Compound  Symmetry  System  Method  Remark  Result
triclinic Rb7Nb7GaGe7TeS35  P1  Rb_{i}, under the most favorable growth conditions for the defect  ML-r2SCAN+rVV10 with HSE06 band edges  further charges may be stable  formation energy ΔE_f with the Fermi level at the center of the bandgap 1.25 eV
CdMgTe2  Pmn21  Mg on Cd's site, in the growth that favours it most  ML-r2SCAN+rVV10 with HSE06 band edges  further charges may be stable  formation energy ΔE_f with the Fermi level at the center of the bandgap -0.02 eV
La1 Sm1 Te3  Cmcm, no. 63  magnesium incorporated on the samarium sublattice, in the growth limit that most favours this defect  ML-r2SCAN+rVV10 with HSE06 band edges  further charges may be stable  formation energy ΔE_f with the Fermi level at the center of the bandgap 0.59 eV
Cd3CaO4  Pmn21  La on Ca's site, in the growth that favours it most  ML-r2SCAN with HSE06 band edges  further charges may be stable  formation energy ΔE_f with the Fermi level at the center of the bandgap -1.25 eV
monoclinic Ba3Na2Mn2Mo2O13  C2/m  Mo_{Na}, under the most favorable growth conditions for the defect  ML-r2SCAN with HSE06 band edges  further charges may be stable  formation energy ΔE_f with the Fermi level at the center of the bandgap 0.32 eV
SrS  Fm-3m  Er on Sr's site, in the growth that favours it most  ML-r2SCAN+rVV10 with HSE06 band edges  further charges may be stable  formation energy ΔE_f with the Fermi level at the center of the bandgap -1.07 eV
monoclinic KTaO3  C2/m  K_{i}, under the most favorable growth conditions for the defect  ML-r2SCAN with HSE06 band edges  further charges may be stable  formation energy ΔE_f with the Fermi level at the center of the bandgap -0.54 eV
orthorhombic BiSbSeS2  Pnma  Se_{Sb}, under the most favorable growth conditions for the defect  ML-r2SCAN with HSE06 band edges  further charges may be stable  formation energy ΔE_f with the Fermi level at the center of the bandgap 0.79 eV
monoclinic BaGeSiO5  C2/c  Ge_{Si}, under the most favorable growth conditions for the defect  ML-r2SCAN with HSE06 band edges  further charges may be stable  formation energy ΔE_f with the Fermi level at the center of the bandgap 0.30 eV
monoclinic Lu2MgGeO6  P21/c  W_{Mg}, under the most favorable growth conditions for the defect  ML-r2SCAN with HSE06 band edges  further charges may be stable  formation energy ΔE_f with the Fermi level at the center of the bandgap 1.22 eV
tetragonal ZnAl2GeN4  I-42m  Sn_{Ge}  an ML model of the study of a defect (r2SCAN, against HSE06's band edges)  further charges may be stable  defect formation energy E_f (E_F at midgap, most favorable chemical potentials) 1.56 eV
monoclinic ZrBe7In7B7S30  P21/c  In_{i}, under the most favorable growth conditions for the defect  ML-r2SCAN+rVV10 with HSE06 band edges  further charges may be stable  formation energy ΔE_f with the Fermi level at the center of the bandgap 1.65 eV
rhombohedral NaBa3RuS6  R-3c  Na_{Ba}, under the most favorable growth conditions for the defect  ML-r2SCAN+rVV10 with HSE06 band edges  further charges may be stable  formation energy ΔE_f with the Fermi level at the center of the bandgap 0.67 eV
tetragonal MnGeSb2  I-42d  Ge_{Sb}, under the most favorable growth conditions for the defect  ML-r2SCAN+rVV10 with HSE06 band edges  further charges may be stable  formation energy ΔE_f with the Fermi level at the center of the bandgap 0.36 eV
BaCl2  C2/c  interstitial Li  an ML model of the study of a defect (r2SCAN+rVV10, against HSE06's band edges)  further charges may be stable  defect formation energy E_f (E_F at midgap, most favorable chemical potentials) -1.31 eV
monoclinic SiPo2Te2Se  C2/c  Se_{i}, under the most favorable growth conditions for the defect  ML-r2SCAN with HSE06 band edges  further charges may be stable  formation energy ΔE_f with the Fermi level at the center of the bandgap 1.15 eV
TiAs2O7  C2/c  Pt on Ti's site, in the growth that favours it most  ML-r2SCAN with HSE06 band edges  further charges may be stable  formation energy ΔE_f with the Fermi level at the center of the bandgap 0.72 eV
monoclinic CaZn(SO4)2  C2/m  Cu_{Zn}  an ML model of the study of a defect (r2SCAN, against HSE06's band edges)  further charges may be stable  defect formation energy E_f (E_F at midgap, most favorable chemical potentials) -0.03 eV
rhombohedral CuGaO2  R-3m  Sc_{O}, under the most favorable growth conditions for the defect  ML-r2SCAN with HSE06 band edges  further charges may be stable  formation energy ΔE_f with the Fermi level at the center of the bandgap 7.24 eV
InS  Pnnm  O on S's site, in the growth that favours it most  ML-r2SCAN with HSE06 band edges  further charges may be stable  formation energy ΔE_f with the Fermi level at the center of the bandgap 0.68 eV
Fr2CsSb  Fm-3m  La on Fr's site, in the growth that favours it most  ML-r2SCAN+rVV10 with HSE06 band edges  further charges may be stable  formation energy ΔE_f with the Fermi level at the center of the bandgap 0.62 eV
orthorhombic Cs5Ba2SrInTe6  Immm  La_{Ba}, under the most favorable growth conditions for the defect  ML-r2SCAN with HSE06 band edges  further charges may be stable  formation energy ΔE_f with the Fermi level at the center of the bandgap 0.38 eV
orthorhombic CaMg3O4  Pmmm  Mg_{i}, under the most favorable growth conditions for the defect  ML-r2SCAN with HSE06 band edges  further charges may be stable  formation energy ΔE_f with the Fermi level at the center of the bandgap 2.85 eV
α-Zr2N2S  -  Nb_{Zr}, under the most favorable growth conditions for the defect  ML-r2SCAN with HSE06 band edges  further charges may be stable  formation energy ΔE_f with the Fermi level at the center of the bandgap 0.10 eV